Estimates for ideal, clean interfaces

film of Au(100) (Fm3̄m) on LiNbO₂(0001) (P6₃/mmc); surrogate r²SCAN+rVV10 (remark: this method failed a lab check: work of separation); work of separation 1.2 J/m²
film of NbPd₃(001) (I4/mmm) on AcCl₃(101̄0) (P6₃/m); surrogate r²SCAN+rVV10 (remark: this method failed a lab check: work of separation); work of separation 0.7 J/m²
Pnma SrNbO3(100) on Pm-3m KMgH3(110); surrogate r²SCAN+rVV10 (remark: this method failed a lab check: work of separation); work of separation 2.2 J/m²
film of Ta₅B₆(010) (Cmmm) on Mo₃Te₄(101̄1) (R3̄); surrogate r²SCAN+rVV10; work of separation 1.5 J/m²
P6/mmm AlB2(10-12) on P42/mnm TiO2(100); surrogate r²SCAN+rVV10 (remark: this method failed a lab check: work of separation); work of separation 1.3 J/m²
film of BaS₃(101) (P4̄2₁m) on TlErS₂(0001) (R3̄m); surrogate r²SCAN+rVV10; work of separation 0.4 J/m²
film of LiTl(110) (Pm3̄m) on CaO(100) (Fm3̄m); surrogate r²SCAN+rVV10 (remark: this method failed a lab check: work of separation); work of separation 0.8 J/m²
film of Pt(100) (Fm3̄m) on SnF₄(001) (I4/mmm); surrogate r²SCAN+rVV10 (remark: this method failed a lab check: work of separation); work of separation 0.4 J/m²
film of RuGe(110) (P2₁3) on Si₂CN₄(100) (Aea2); surrogate r²SCAN+rVV10; work of separation 1.3 J/m²
film of W₅Si₃(100) (I4/mcm) on Sr₄P₂O(001) (I4/mmm); surrogate r²SCAN+rVV10 (remark: this method failed a lab check: work of separation); work of separation 1.7 J/m²
film of Cd(0001) (P6₃/mmc) on YRh₂(111) (Fd3̄m); surrogate r²SCAN+rVV10; work of separation 2.2 J/m²
Im-3m V(110) on P63/mmc VP(10-10); surrogate r²SCAN+rVV10; work of separation 4.4 J/m²